Estimates for ideal, clean interfaces

We ran surrogate r2SCAN+rVV10 on BaZnF4 (010) [Cmc21] on PrOCl (001) [P4/nmm] and found that its work of separation is 0.4 J/m^2. When TaNi3 (010) [Pmmn] on AuSn (10-11) [P63/mmc] is calculated with surrogate r2SCAN+rVV10, the work of separation is 3.6 J/m^2. We ran surrogate r2SCAN+rVV10 on Y5Si3 (10-10) [P63/mcm] on YF3 (010) [Pnma] (remark: this method failed a lab check: work of separation) and found that its work of separation is 1.2 J/m^2. We ran surrogate r2SCAN+rVV10 on Mo2B (211) [I4/mcm] on FeNi (001) [P4/mmm] and found that its work of separation is 5 J/m^2. When La (110) [Fm-3m] on Na (110) [Im-3m] is calculated with surrogate r2SCAN+rVV10, the work of separation is 0.8 J/m^2. We ran surrogate r2SCAN+rVV10 on P4/nmm PbClF(001) on P4mm BaTiO3(100) and found that its work of separation is 0.8 J/m^2. We ran surrogate r2SCAN+rVV10 on B (11-20) [R-3m] on BaTiO3 (110) [P4mm] and found that its work of separation is 2 J/m^2. We ran surrogate r2SCAN+rVV10 on Nb (110) [Im-3m] on Ba3SnO (100) [Pm-3m] and found that its work of separation is 1.8 J/m^2. We ran surrogate r2SCAN+rVV10 on CaAg (111) [Cmcm] on PtCoO2 (0001) [R-3m] and found that its work of separation is 4.1 J/m^2. When a Fe (110)/B-ended Mo2B (001) stack is calculated with surrogate r2SCAN+rVV10 (remark: this method has passed no lab check, and failed one on pairs that react), the work of separation is 4.7 J/m^2. We ran surrogate r2SCAN+rVV10 on Pbam Ca2SnO4(010) on F-43m GaN(111)B and found that its work of separation is 2.4 J/m^2. We ran surrogate r2SCAN+rVV10 on ZrGe2 (001) [Cmcm] on Ta2B (101) [I4/mcm] and found that its work of separation is 3.5 J/m^2. When LuS (100) [Fm-3m] on Bi (0001) [R-3m] is calculated with surrogate r2SCAN+rVV10, the work of separation is 0.8 J/m^2. We ran surrogate r2SCAN+rVV10 on RbO (011) [Immm] on SrAgP (10-10) [P63/mmc] and found that its work of separation is 0.4 J/m^2. When Im-3m Li(110) on Cmce Ba2PdF6(100) is calculated with surrogate r2SCAN+rVV10 (remark: this method failed a lab check: work of separation), the work of separation is 1.5 J/m^2. When W (110) [Pm-3n] on Lu2O3 (110) [Ia-3] is calculated with surrogate r2SCAN+rVV10 (remark: this method failed a lab check: work of separation), the work of separation is 2.4 J/m^2.